fwiw the ML-estimated melting point of SiH4 (P21/c) is 113 kelvin
fwiw the ML-estimated melting point of CuSb2Te3I is 598 kelvin
fwiw the ML-estimated melting point of EuRb3Br6 is 910 kelvin
fwiw the ML-estimated melting point of HoIS (Pnma) is 1524 kelvin
fwiw the ML-estimated melting point of ErTl2 is 1307 kelvin